Estimated by a model fitted to DFT

the ReB2(11−20) (rhenium diboride structure)–Pt(111) interface was studied in ML-r2SCAN+rVV10 (remark: this method has passed no lab check, and failed one on pairs that react), where its work of separation (WoS) equals 4.84 J/m^2.
Within ML-r2SCAN+rVV10, ScSe(100) deposited on Li3Sb(110) (remark: this method failed a lab check: work of separation) is found to have a work of interfacial separation of 0.61 J/m^2.
Fm-3m Ni(111) on Fm-3m SnTe(110) was studied in ML-r2SCAN+rVV10 (remark: this method failed a lab check: work of separation), where its work of interfacial separation equals 1.75 J/m^2.
LaSb(100) deposited on In(110) was studied in ML-r2SCAN+rVV10, where its work of interfacial separation equals 0.91 J/m^2.
the NbB(010) (CrB structure)–La(001) interface was studied in ML-r2SCAN+rVV10 (remark: this method has passed no lab check, and failed one on pairs that react), where its work of separation (WoS) equals 2.85 J/m^2.
I41/amd Sn(100) on P63/mmc AuSn(0001) was studied in ML-r2SCAN+rVV10, where its work of interfacial separation equals 1.76 J/m^2.
ZrB12(110) deposited on ZrCoBi(110) was studied in ML-r2SCAN+rVV10 (remark: this method failed a lab check: work of separation), where its work of interfacial separation equals 3.1 J/m^2.
Within ML-r2SCAN+rVV10, P21/c Ba2Bi2O5(10-1) on P-3m1 BaMg2P2(0001) is found to have a work of interfacial separation of 0.98 J/m^2.
Within ML-r2SCAN+rVV10, Cu3Au(110) deposited on TiO2(110) (P4_2/mnm) (remark: this method failed a lab check: work of separation) is found to have a work of interfacial separation of 1.06 J/m^2.
Within ML-r2SCAN+rVV10, CoSi(111) deposited on cubic HfO2(111) (remark: this method failed a lab check: work of separation) is found to have a work of interfacial separation of 1.87 J/m^2.
Within ML-r2SCAN+rVV10, NdRhO3(100) deposited on Zn2V2O7(111) is found to have a work of interfacial separation of 2.05 J/m^2.
CaHI(001) deposited on t-ZrO2(001) was studied in ML-r2SCAN+rVV10, where its work of interfacial separation equals 0.24 J/m^2.